# Surrogate-model predictions for materials that may not exist

Crystal; Symmetry; Theory; Widest phonon gap [cm-1]
Ba3Sr2Mn10Pt10; R-3m; ML-DFT-r2SCAN; 13
AgCs4F12Fe2K; R-3m, rhombohedral; ML-r2SCAN+U; 85
BaCrS10Si4; P4/ncc, tetragonal; ML-r2SCAN+U; 75
Al4B6O15; R3, rhombohedral; ML-DFT-r2SCAN; 152
ThRhP; Pnma; ML-DFT-r2SCAN; 58
HgNiO6SrW; F-43m, cubic; ML-r2SCAN+U; 113
Li4BeF6 (lithium beryllium fluoride); P-1, triclinic; ML-DFT-r2SCAN; 95
RhSn2 intermetallic; Fm-3m, cubic; ML-DFT-r2SCAN; 0
Ni2USb (nickel uranium antimonide); P63/mmc, hexagonal; ML-DFT-r2SCAN; 6
HfNiBiPd; P63/mmc; ML-DFT-r2SCAN; 6
BiY3O6 (bismuth yttrium oxide); C2, monoclinic; ML-DFT-r2SCAN; 10
Na3Ca2ZnO6 (sodium calcium zinc oxide); C2/m, monoclinic; ML-r2SCAN+U; 52
S6SnTe2; P21212, orthorhombic; ML-r2SCAN+rVV10; 22
Cs14Mn4O4S9V; P-1, triclinic; ML-r2SCAN+U; 220
Li2MnCrO4 (lithium manganese chromium oxide); C2/m, monoclinic; ML-DFT-r2SCAN; 0
As7Cs4Li2SbTi2; P21, monoclinic; ML-r2SCAN+rVV10; 44
K2RuF6; P42/mnm; ML-DFT-r2SCAN; 123
Tl3O4 (thallium oxide); P42/mbc, tetragonal; ML-DFT-r2SCAN; 19
BaGeSe4Si; P21/m, monoclinic; ML-r2SCAN+rVV10; 113
Co3YMn2O9 (cobalt yttrium manganese oxide); P3m1, trigonal; ML-r2SCAN+U; 5
F12Mg6Sb; R-3, rhombohedral; ML-DFT-r2SCAN; 10
B6Ba3Mg2N12Sr4; P-6m2, hexagonal; ML-DFT-r2SCAN; 366
GaGe2O6Rb; C2/c, monoclinic; ML-DFT-r2SCAN; 115
Bi2STe2; R-3m, rhombohedral; ML-r2SCAN+rVV10; 5
Ba3Sc2S6 (barium scandium sulfide); I4/mmm, tetragonal; ML-r2SCAN+rVV10; 5
CsAl3Te5 (cesium aluminum telluride); P21/c, monoclinic; ML-r2SCAN+rVV10; 84
NiMg2 intermetallic; Fm-3m, cubic; ML-DFT-r2SCAN; 10
KRb7Te16Rh7Au3; R-3m; ML-DFT-r2SCAN; 11
Ag2OSnTe2; Cmc21, orthorhombic; ML-r2SCAN+rVV10; 175
Na2RuF6 (sodium ruthenium fluoride); P42/mnm, tetragonal; ML-DFT-r2SCAN; 84
MnNaO4S2; I-43m, cubic; ML-r2SCAN+U+rVV10; 240
Ca5O24Sr5TeV6; P-3, trigonal; ML-DFT-r2SCAN; 256